{"formula": "TaTi2Ga4Ge2", "sg": "P4/nmm", "xc": "ML-r2SCAN, quasi-harmonic to first order", "mean linear thermal expansion coefficient at 300 K from r2SCAN [ppm/K]": 12}
{"formula": "Mn3PtW31Au5", "sg": "R3m", "xc": "ML-r²SCAN", "ΔHf [eV per atom]": 0.1}
{"formula": "amorphous SiO2/HfO2 with a mixed-oxide dipole layer (75% C, 25% Eu)", "xc": "ML-r²SCAN", "remark": "a learned potential made the glass; this method failed a lab check; the HfO2 is largely crystalline", "shift in threshold voltage [V]": -0.54}
{"formula": "Y4MoTa", "sg": "C2/m", "xc": "ML-r²SCAN", "unscreened plasma frequency [eV]": 2.4}
{"formula": "Cr2ZrGeS6", "sg": "Fdd2", "xc": "ML-r2SCAN+rVV10", "estimated bandgap energy [eV]": 0.5}
{"formula": "Ti4RhBi2", "sg": "I4/mcm", "xc": "ML-r²SCAN", "bulk elastic modulus [GPa]": 87}
{"formula": "Cd4Al6O13", "sg": "Pc", "xc": "ML-HSE06", "estimated bandgap energy [eV]": 3.8}
{"formula": "WC (11-20)/Ag2SO4 (001)", "xc": "ML-r2SCAN+rVV10 with HSE06 band edges", "remark": "this method failed a lab check", "n-type Schottky barrier height [eV]": 1.0}
{"formula": "interface of CdS1−xTex (x = 0.0625) with GaAs1−xSbx (x = 0.8125), coherently strained to (001)-oriented In0.875Al0.125As", "xc": "ML-HSE06 + SOC", "remark": "this method failed a lab check", "ΔEc (GaAs0.1875Sb0.8125 relative to CdS0.9375Te0.0625) [eV]": 0.4}
{"formula": "film of rhombohedral MoS2 (0001) on BeS (111)B", "xc": "ML-r2SCAN+rVV10 with HSE06 band edges", "ΔEv (MoS2 relative to BeS) [eV]": 0.2}
{"formula": "hexagonal NbN (10-10)/BeS (100)", "xc": "ML-r2SCAN+rVV10 with HSE06 band edges", "remark": "this method failed a lab check", "n-type Schottky barrier height [eV]": 3.1}
{"formula": "TiB2 on Ge (110)", "xc": "ML-r²SCAN", "interface energy [J/m^2]": 2.1}